Output of a DFT surrogate for possibly hypothetical materials (not calculations).

When $\mathrm{Mo_{As}}$ in lanthanum diarsenide [Cc] is calculated with ML-r²SCAN with HSE06 band edges (remark: further charges may be stable), the (0/+) level relative to the valence band maximum is 0.49 eV.
When AlN(0001) covered by Ta$_{2}$Si is calculated with ML-r²SCAN, the interfacial energy γ is 2.74 J/m2.
When Co$_{7}$Cr$_{3}$Er$_{3}$Ge$_{2}$Si$_{6}$ [Cmme] is calculated with ML-r²SCAN, the formation enthalpy is -0.55 eV atom⁻¹.
We ran ML-r²SCAN on Ga at infinite dilution in lanthanum [P6$_{3}$/mmc] and found that its impurity solution energy relative to its pure element is -0.91 eV.
When HgAlAsSe [Pca21] is calculated with ML-r²SCAN, without spin-orbit coupling, over all directions, the effective mass of electrons is 0.097 mₑ.
When LaGd7Hg4O16 [P-3m1] is calculated with ML-r²SCAN+U, the effective mass of electrons is 0.68 mₑ.
When bilayer Mg$_{3}$Ge$_{2}$O$_{5}$(OH)$_{4}$ (space group 185) is calculated with ML-r²SCAN+rVV10 (remark: this method failed a lab check), the work of separation is 0.348 J/m2.
We ran ML-r²SCAN on an AsBP$_{2}$Sc$_{2}$(12$\bar{3}$2) slab [R$\bar{3}$m] and found that its work function is 4.82 eV.
We ran ML-r²SCAN+rVV10 with HSE06 band edges on the cubic Th(111)/cubic BAs(110) interface, coincidence cell 2 (remark: this method failed a lab check) and found that its Schottky barrier Φ$_{n}$ is 1.26 eV.
When AlMn$_{6}$Ta$_{5}$ [Immm] is calculated with ML-r²SCAN, the formation enthalpy is -0.09 eV atom⁻¹.
We ran ML-r²SCAN on AuBa$_{2}$O$_{6}$Sc [Fm$\bar{3}$m] and found that its effective mass of electrons is 0.64 mₑ.
When $\mathrm{Bi_{Si}}$ in zinc silicon arsenide [I$\bar{4}$2d] is calculated with ML-r²SCAN with HSE06 band edges (remark: further charges may be stable), the (0/+) level relative to the valence band maximum is 0.82 eV.
We ran ML-r²SCAN, with HSE06's ε∞ on BaCrO$_{6}$Ru [P312] and found that its static k value is 19.8.
We ran ML-r²SCAN on Co2Ni6Cu2H5 [Cmmm] and found that its formation enthalpy is 0.04 eV atom⁻¹.
We ran ML-r²SCAN on Ti4TaN4 [I4/m] and found that its estimated VBM–CBM gap is 0.00 eV.
We ran ML-r²SCAN on In and Pt on each other's sites in Ba2Pt2In3 [C2/m] (charge: 0) and found that its site-exchange energy for two neighboring atoms is 1.11 eV.